Estimated by a model fitted to DFT

the orthorhombic Zr₃AlN(021)/tetragonal AgAlSe₂(101) interface was studied in ML-r2SCAN+rVV10 (remark: this method failed a lab check: work of separation), where its W_sep equals 2.35 J/m².
Ag(001) on Nb2C(01−12) (anti-CdI2 structure) was studied in ML-r2SCAN+rVV10 (remark: this method has passed no lab check, and failed one on pairs that react), where its W_sep equals 2.34 J/m².
Within ML-r2SCAN+rVV10, the cubic Na₃OCl(100)/cubic SnF₃(100) interface is found to have a W_sep of 1.06 J/m².
the rhombohedral Sr₂NI(0001)/trigonal La₂O₃(011̄1) interface was studied in ML-r2SCAN+rVV10, where its W_sep equals 0.38 J/m².
the hexagonal Ti₂AlC(0001)/cubic InSb(110) interface was studied in ML-r2SCAN+rVV10 (remark: this method failed a lab check: work of separation), where its W_sep equals 2.49 J/m².
the cubic LuMg(100)/trigonal GeO₂(011̄1) interface was studied in ML-r2SCAN+rVV10 (remark: this method failed a lab check: work of separation), where its W_sep equals 4.1 J/m².
the hexagonal TaS₂(0001)/hexagonal Ti₂InN(101̄0) interface was studied in ML-r2SCAN+rVV10, where its W_sep equals 1.53 J/m².
Within ML-r2SCAN+rVV10, Fm-3m NbC(100) on P63/mmc Ti2AlC(0001) is found to have a W_sep of 4.09 J/m².